a film of Ruddlesden-Popper Ba2ZrS4(001) on β-Ta2N(11-2-1) was studied in ML-r2SCAN+rVV10 (remark: this method failed a lab check), where its work of separation equals 1.5 J/m².

Within ML-r2SCAN+rVV10, a film of hexagonal WN(0001) on cubic DyH2(111) (remark: this method failed a lab check) is found to have a work of separation of 3.8 J/m².

Within ML-r2SCAN+rVV10, P312 SrGeTeO6(0001) on Im-3m W(100), fit 3 (remark: this method failed a lab check) is found to have a work of separation of 1.8 J/m².

Within ML-r2SCAN+rVV10, a film of rhombohedral CuInO2(11-20) on cubic AlAs(110) (remark: this method failed a lab check) is found to have a work of separation of 1.5 J/m².

a film of β-PbF2(111) on cubic BaS(100) was studied in ML-r2SCAN+rVV10 (remark: this method failed a lab check), where its work of separation equals 0.6 J/m².

Within ML-r2SCAN+rVV10, Pm-3m HoMg(110) on P-3m1 Sb2Te(0001) (remark: this method failed a lab check) is found to have a work of separation of 1.8 J/m².

Within ML-r2SCAN+rVV10, a film of tetragonal Mn2Au(103) on orthorhombic CaSc2O4(100) (remark: this method failed a lab check) is found to have a work of separation of 1.1 J/m².

a film of cubic Fe(110) on cubic In2O3(110) was studied in ML-r2SCAN+rVV10 (remark: this method failed a lab check), where its work of separation equals 2.4 J/m².